Compound	Symmetry	Functional	RI
K2NaF6	P-3m1, no. 164	ML-r2SCAN and HSE06	1.480
Hg2AsO3F	Ibam	ML-HSE06	1.95
Zn3GaN3	I41/a, no. 88	ML-r²SCAN	2.75
Ba2Ta2O2Se3	C2/m, no. 12	ML-HSE06	2.79
BaSr7Ac8Ga8Sn8O48	F-43m	ML-PBE0, of the electrons alone, at long wavelengths	1.98
Ca4Se3S	Pmn21, no. 31	ML-HSE06	2.04
NaCuH3	P-1	ML-HSE06	2.04
CaSc2F8	C2/m, no. 12	ML-HSE06	1.531
NH4Ag2(VO3)F2	R3, no. 146	ML-HSE06	1.86
RbIn(SeO3)2	Pnma, no. 62	ML-r²SCAN	1.75
SrMn(BO3)2	R-3, no. 148	ML-HSE06	1.98
Cs2MnF6	P-3, no. 147	ML-r2SCAN+U and HSE06	1.528